# Learned estimates of DFT results (not first-principles results)

Task: estimate the ML-r2SCAN+rVV10 result for AgNb2Se4 in P3m1.
Answer: Debye temperature 233 K

Q: What does ML-r²SCAN give for Er6Ga4CoNi8 in Cmmm?
A: The Debye temperature is 286 K.

Q: What does ML-r²SCAN give for Ca2AgZn6 in P4/m?
A: The Debye temperature is 208 K.

Task: estimate the ML-r²SCAN result for Ir4Cu3In in I4/mmm.
Answer: Debye temperature 301 K

Task: estimate the ML-r²SCAN result for Gd3Be2Ge4 in C2/m.
Answer: Debye temperature 370 K

Q: What does ML-r²SCAN give for Sr6AgGa in I4/mmm?
A: The Debye temperature is 173 K.

Q: What does ML-r²SCAN give for CaGeOSe2 in P212121?
A: The Debye temperature is 242 K.

Q: What does ML-r²SCAN give for Mo13Ge2 in P-1?
A: The Debye temperature is 451 K.

Q: What does ML-r²SCAN give for KLiTa4Te3 in Cmcm?
A: The Debye temperature is 175 K.

Task: estimate the ML-r²SCAN result for Mg4RhPd in P4/nbm.
Answer: Debye temperature 340 K

Q: What does ML-r²SCAN give for ScRhAs in I41md?
A: The Debye temperature is 319 K.

Task: estimate the ML-r²SCAN result for Zr6BTe5 in C2/m.
Answer: Debye temperature 303 K

Task: estimate the ML-r²SCAN result for Ir4Zn3Sn in I4/mmm.
Answer: Debye temperature 344 K

Task: estimate the ML-r²SCAN result for SrCoIr in Imma.
Answer: Debye temperature 258 K

Q: What does ML-r²SCAN give for YHg in Pm-3m?
A: The Debye temperature is 204 K.

Task: estimate the ML-r²SCAN result for Rh3Pt5 in Cmmm.
Answer: Debye temperature 323 K